# Machine-learning estimates for materials that may not exist (not calculations)

We ran ML-DFT (r2SCAN) on GaN12Ra6Sb9Zn2 (P-4m2, No. 115) and found that its E_form is -0.4 eV per atom.
We ran ML-r2SCAN+rVV10 on H15NO2S19 (P-1, No. 2) and found that its E_form is -0.2 eV per atom.
When Hf10Rh5Si8Sn3 (C2/m, No. 12) is calculated with ML-DFT (r2SCAN), the E_form is -0.8 eV per atom.
When SbCrAsO6 (Cmmm) is calculated with ML-r2SCAN+U, the E_form is -1.7 eV per atom.
When Al8PdSr2 (P4/mmm, No. 123) is calculated with ML-DFT (r2SCAN), the E_form is -0.2 eV per atom.
When Ge2Mg4Y (P4_2/mnm, No. 136) is calculated with ML-DFT (r2SCAN), the E_form is -0.4 eV per atom.
When C24H12Br4N4O2S8 (P-1) is calculated with ML-r2SCAN+rVV10, the E_form is 0.1 eV per atom.
When BeCd2Hg2Se5 (P-1, No. 2) is calculated with ML-DFT (r2SCAN), the E_form is -0.6 eV per atom.
We ran ML-DFT (r2SCAN) on SrCaGa12Rh2 (Imm2) and found that its E_form is -0.4 eV per atom.
When F6IrRa (R-3, No. 148) is calculated with ML-DFT (r2SCAN), the E_form is -2.7 eV per atom.
We ran ML-DFT (r2SCAN) on CuSb2Zr (Pmmn, No. 59) and found that its E_form is -0.4 eV per atom.
When BaRu13Sb12Si15Y6 (Im-3, No. 204) is calculated with ML-DFT (r2SCAN), the E_form is -0.6 eV per atom.